At the ML-r2SCAN+rVV10 level, rhombohedral Ba$_{13}$Pr$_{2}$Al$_{2}$Hg$_{2}$Se$_{19}$ (R3m) shows a hole effective mass m$_{h}$* of 3.3 mₑ.
At the ML-r²SCAN level, orthorhombic Hf$_{2}$BC(010) (Cmcm) shows an E$_{ads}$ of H$_{2}$O (r2SCAN) of -1.08 eV.
According to ML-HSE, the (103) surface of NdErO2F2 (P-42m) (from the bulk band edges) (remark: 4f levels left out) has an E$_{vac}$ − E$_{VBM}$ of 7.04 eV.
According to ML-r2SCAN+rVV10, tetragonal copper thiogallate (I-42d) (temperature: 300) has a κ$_{L}$ (avg., isotopically pure, 300 K, r2SCAN-BTE) of 12.0 W m-1 K-1.